Estimates, from a fitted model

Table. ML-estimated Debye temperature [K].
Na₃Cu₂SbO₆ 445
AlNdPt0.96Cu0.04 218
SrZnGeS₄ 287
Nd₀.₇₄Y₀.₂₆ 169
SmNi2As2 309
BiTe₃ 151
LaSe₁₃ 165
ZrGe 416